Machine-learning estimates for real and hypothetical materials (not calculations):

According to ML-r2SCAN, Eu$_2$Ba$_3$H$_{10}$ [C2/m] has a shear wave velocity of 2.08 km/s. At the ML-r2SCAN level, BaSr$_2$Co$_2$RhN$_3$ [C2/m] shows a shear wave velocity of 2.42 km/s. According to ML-r2SCAN, Ti$_8$Cu$_3$Mo [P4/mmm] has a shear wave velocity of 3.09 km/s. At the ML-r2SCAN+rVV10 level, ZnSb$_2$S$_4$ [C2/m] shows a shear wave velocity of 1.66 km/s. At the ML-r2SCAN+rVV10 level, cubic antiperovskite Sr$_3$AsN shows a shear wave velocity of 3.12 km/s. At the ML-r2SCAN level, La9Ga4Co8Cu4Ge8 [P4/nmm] shows a shear wave velocity of 2.43 km/s. At the ML-r2SCAN level, titanium(III) sulfide (Ti$_2$S$_3$) [P2$_1$/m] shows a shear wave velocity of 3.63 km/s. According to ML-r2SCAN+rVV10, La8P3Te5 [R-3m] has a shear wave velocity of 2.43 km/s. At the ML-r2SCAN level, Ni$_3$RhGe$_8$ [Pm$\bar{3}$m] shows a shear wave velocity of 2.15 km/s. At the ML-r2SCAN level, Nb$_6$AuSb [Pm$\bar{3}$] shows a shear wave velocity of 2.31 km/s. According to ML-r2SCAN, AuPd$_3$Ga [P4/nmm] has a shear wave velocity of 1.85 km/s. At the ML-r2SCAN level, Pd$_4$MgAu$_3$ [Pmm2] shows a shear wave velocity of 1.78 km/s. At the ML-r2SCAN+U level, Ba$_3$Sr$_9$Ca$_4$Mn$_8$Mo$_4$O$_{40}$ [Amm2] shows a shear wave velocity of 3.82 km/s. At the ML-r2SCAN level, V$_8$Sn [P$\bar{6}$2m] shows a shear wave velocity of 3.06 km/s. According to ML-r2SCAN, LiMg$_2$Al$_5$ [P4/mmm] has a shear wave velocity of 4.18 km/s. According to ML-r2SCAN, Ag$_3$SbSe$_4$ [Pmn2$_1$] has a shear wave velocity of 1.31 km/s. According to ML-r2SCAN+U, KSr$_4$Cr$_4$As$_2$O$_{16}$ [P$\bar{1}$] has a shear wave velocity of 3.52 km/s. At the ML-r2SCAN level, Cu$_2$MnFe$_3$Se$_8$ [R$\bar{3}$m] shows a shear wave velocity of 2.16 km/s. According to ML-r2SCAN, V2Fe3Ag3 [Pmmm] has a shear wave velocity of 2.29 km/s. According to ML-r2SCAN, P$_2$RhAl$_3$ [P6$_3$/mmc] has a shear wave velocity of 3.80 km/s. At the ML-r2SCAN level, BaCa$_3$Al$_3$CuGe$_4$Ir [P6$_3$/mmc] shows a shear wave velocity of 2.92 km/s. At the ML-r2SCAN+rVV10 level, SiGe2H33C18 [P-1] shows a shear wave velocity of 2.00 km/s. At the ML-r2SCAN level, La$_3$In$_2$Fe$_3$Ni$_6$ [F$\bar{4}$3m] shows a shear wave velocity of 1.93 km/s. At the ML-r2SCAN level, CoMg$_3$S$_6$ [P$\bar{3}$1c] shows a shear wave velocity of 3.18 km/s.